Properties predicted by machine learning for materials that may not exist (not simulated directly):

amorphous Zn$_{0.73}$Te$_{0.27}$O$_{1.27}$; ML-r2SCAN+rVV10 (remark: a learned potential made the glass); energy of formation: -1.48 eV/atom
amorphous Zr$_{0.61}$Si$_{0.28}$Ti$_{0.11}$O$_{2}$; ML-r2SCAN+rVV10 (remark: a learned potential made the glass); energy of formation: -3.41 eV/atom
amorphous Co$_{0.52}$Mo$_{0.48}$; ML-r2SCAN meta-GGA (remark: a learned potential made the glass); energy of formation: 0.26 eV/atom
amorphous Ni89Al11; ML-r2SCAN meta-GGA (remark: a learned potential made the glass); energy of formation: -0.03 eV/atom
amorphous In$_{0.69}$Hf$_{0.27}$Ga$_{0.04}$O$_{1.64}$; ML-r2SCAN+rVV10 (remark: a learned potential made the glass); energy of formation: -2.37 eV/atom
amorphous silicon boron oxynitride (B/(Si+B) = 0.47, N/(N+O) = 0.62); ML-r2SCAN+rVV10 (remark: a learned potential made the glass); energy of formation: -1.58 eV/atom
amorphous Ti$_{0.41}$O$_{0.59}$ (ρ = 2.208 g/cm³); ML-r2SCAN+rVV10 (remark: a learned potential made the glass); energy of formation: -3.10 eV/atom
amorphous Si–C (91 at.% Si and 9 at.% C, ρ = 2.202 g/cm³); ML-r2SCAN+rVV10 (remark: a learned potential made the glass); energy of formation: 0.31 eV/atom